Predictions of a model fitted to DFT for materials that may not exist:

Within ML-r²SCAN+rVV10, rhombohedral In6WO12(11-20) covered by body-centered cubic Li(110) (remark: this method failed a lab check) is found to have a work of separation per unit area of 2.7 J/m2. orthorhombic LaGaO3(110) covered by orthorhombic SrCO3(100), lattice match 3 was studied in ML-r²SCAN+rVV10 (remark: this method failed a lab check), where its work of separation per unit area equals 1.3 J/m2. Within ML-r²SCAN+rVV10, Pnma BaCO3(001) on P63/mmc BaNiO3(10-10) (remark: this method failed a lab check) is found to have a work of separation per unit area of 0.8 J/m2. Within ML-r²SCAN+rVV10, monoclinic Ga2O3(100) covered by delafossite PtCoO2(0001) (remark: this method failed a lab check) is found to have a work of separation per unit area of 2.5 J/m2.